Estimates, from a fitted model

compound | ML-estimated Debye temperature [K]
Be13Ni 1035
C₁₀NiH₂₆N₆O₈Br₂ 337
C₃Se₂Ta 233
EuIn₃Pd [I4mm] 187
CIr₂Se 262
InRuSiV [F4̄3m] 333
Ni₄ORh₂ 377
Li2RhTi [F-43m] 330